| formula | space group | case | functional | remark | acceptor ionization energy (-1/0) [eV] |
|---|---|---|---|---|---|
| tetragonal gadolinium oxyfluoride | P4/nmm, No. 129 | N_{O} | ML-DD-RSH-CAM | further charges may be stable | 3.4 |
| GeTaO4 | C2/m | interstitial Ge | ML-r2SCAN with HSE06 band edges | further charges may be stable | 3.0 |
| monoclinic ZnP2S6 | C2/c, No. 15 | Co_{Zn} | ML-r2SCAN with HSE06 band edges | further charges may be stable | 2.2 |
| orthorhombic Zn2CdGeS4 | Pmn21, No. 31 | V_{Zn} | ML-DFT-HSE06 | further charges may be stable | 0.5 |
| orthorhombic Al5P3Se3 | Pmm2, No. 25 | Br_{Se} | ML-r2SCAN with HSE06 band edges | further charges may be stable | 1.9 |
| tetragonal Ca2Mg2GeSi | P4mm, No. 99 | Cr_{Mg} | ML-r2SCAN with HSE06 band edges | further charges may be stable | 0.2 |
| scheelite lanthanum niobate | - | V_{O} | ML-DFT-HSE06 | further charges may be stable | 5.2 |
| monoclinic Ba2B4Se13 | P21/c, No. 14 | F_{Se} | ML-DFT-HSE06 | further charges may be stable | 0.8 |
| monoclinic Ag2CdSnSeO3 | Cm, No. 8 | V_{Ag} | ML-r2SCAN+rVV10 with HSE06 band edges | further charges may be stable | 0.2 |
| monoclinic Mg2Si2As3P | C2, No. 5 | O_{As} | ML-r2SCAN with HSE06 band edges | further charges may be stable | 1.1 |
| cubic strontia | Fm-3m, No. 225 | C_{O} | ML-DFT-HSE06 | further charges may be stable | 3.4 |
| AgP15 | P-1 | C on P's site | ML-DD-RSH-CAM | further charges may be stable | 0.6 |
| BaAl2(P2O7)2 | P-1 | O vacancy | ML-r2SCAN with HSE06 band edges | further charges may be stable | 6.7 |
| cubic Ga8As7P | F-43m, No. 216 | Ge_{P} | ML-DFT-HSE06 | further charges may be stable | 0.1 |
| monoclinic CuInW2O8 | C2/c, No. 15 | Ta_{W} | ML-r2SCAN with HSE06 band edges | further charges may be stable | 0.3 |
| SrCaSn | Pnma | N on Sn's site | ML-DFT-HSE06 | further charges may be stable | 0.7 |
| Ag2CdGeSe3S | Cm | S vacancy | ML-DD-RSH-CAM | further charges may be stable | 1.2 |
| orthorhombic CuInZrSe3 | Cmcm, No. 63 | vanadium substitutional on Zr | ML-DFT-HSE06 | further charges may be stable | 0.0 |
| orthorhombic zinc silicon nitride | Pna21, No. 33 | Li_{Zn} | ML-DFT-HSE06 | further charges may be stable | 0.5 |
| orthorhombic CdZnS2 | Pmn21, No. 31 | Pt_{Zn} | ML-r2SCAN with HSE06 band edges | further charges may be stable | 1.9 |
| monoclinic Ca4MgBeN4 | P21, No. 4 | Ca_{Mg} | ML-DD-RSH-CAM | further charges may be stable | 2.9 |
| monoclinic B16PoSe15 | Cm, No. 8 | F_{Se} | ML-DFT-HSE06 | further charges may be stable | 1.6 |
| anti-bixbyite magnesium arsenide | - | Li_{Mg} | ML-r2SCAN with HSE06 band edges | further charges may be stable | 0.3 |
| NaRbZrS4 | Imma | Nb on Zr's site | ML-DFT-HSE06 | further charges may be stable | 2.0 |